compound  symmetry  functional  enthalpy of formation [eV/atom]
Al17H19N  P-1  ML-r²SCAN+rVV10  -0.05